Estimates from a network trained on simulations:

We ran ML-r²SCAN+rVV10 on amorphous titanium zirconium oxide (Zr/(Ti+Zr) = 0.33) (remark: a learned potential made the glass) and found that its formation energy per atom is -3.4 eV per atom.

We ran ML-r²SCAN+rVV10 on a-AlSrOx (Al:Sr = 51:49) (remark: a learned potential made the glass) and found that its formation energy per atom is -3.2 eV per atom.